## Ca9La3InB4P3 (Pm-3m)
ML-r2SCAN meta-GGA results
permittivity at 633 nm (ε1): 4.0

## Au1 La1 Mn1 P1 (P4/nmm, #129)
ML-r2SCAN meta-GGA results
permittivity at 633 nm (ε1): 3.9

## Au4 Cu8 Ga1 (Pmm2, #25)
ML-r2SCAN meta-GGA results
permittivity at 633 nm (ε1): -14.2

## Sc6Cu4AgRu (C2/m)
ML-r2SCAN meta-GGA results
permittivity at 633 nm (ε1): -1.2

## Au42 Ir3 Ni1 Pt7 Y14 (P3̄, #147)
ML-r2SCAN meta-GGA results
permittivity at 633 nm (ε1): -4.3

## Pd5 Sc4 Ti1 (P4/mmm, #123)
ML-r2SCAN meta-GGA results
permittivity at 633 nm (ε1): -5.3

## Ga2FeNi9 (P4/mmm)
ML-r2SCAN meta-GGA results
permittivity at 633 nm (ε1): -14.2

## Ca4 Cu1 Sc2 Sr4 V1 (I4̄, #82)
ML-r2SCAN meta-GGA results
permittivity at 633 nm (ε1): -7.8